| compound | symmetry | system | theory | result |
|---|---|---|---|---|
| Mg2 Nb1 O6 Sc1 | R3, #146 | - | ML-r2SCAN meta-GGA | electronic polarizability volume 13.3 Å³ per formula unit |
| KTl6Se3I12Br7 | P3m1 | - | ML-HSE06 hybrid DFT | predicted band gap including spin-orbit coupling 1.73 eV |
| Co2TcGe | F-43m | - | ML-r2SCAN meta-GGA | interband contribution to ε_2 at 1.25 eV 18.5 |
| Al1 O6 Y3(111) slab | Ia-3, #206 | from the bulk band edges | ML-HSE06 hybrid DFT | CBM depth below vacuum 1.68 eV |
| Ag4 F3 I1 | Pmn2_1, #31 | - | ML-HSE06 hybrid DFT | predicted band gap including spin-orbit coupling 1.71 eV |
| BaZn2CdAs | P4/nmm | - | ML-r2SCAN meta-GGA | reflectivity for light of wavelength 550 nm 47.5 % |
| CaSiP14 | Pnma | - | ML-r²SCAN+SOC | conduction-band spin splitting Δ_c 0.0 meV |
| Cu3 Pd1 Sc3 | R-3, #148 | - | ML-r2SCAN meta-GGA | root-mean-square Fermi velocity 2.69 ×10⁵ m/s |